Rough figures, taken from calculations and perturbed at random

Compound; Space group; System; Functional; Result
wurtzite GaN; P63mc; Cd_Ga-Mn_Ga pair; approximate HSE06; binding energy of the complex formed via Cd_Ga(-1) + Mn_Ga(0) → Cd_Ga–Mn_Ga(-1) 0.08 eV
4H-SiC; -; Ge_Si-C_i complex; approximate HSE06; defect-pair binding energy for Ge_Si(0) + C_i(+1) → Ge_Si–C_i(+1) -0.36 eV